PtRuO4 (#109) was studied in ML-r2SCAN shifted to the HSE06 gap, where its predicted onset above band gap equals 0.236 eV.

K2MnNp3O12 (#12) was studied in ML-r2SCAN shifted to the HSE06 gap, where its predicted onset above band gap equals 0.146 eV.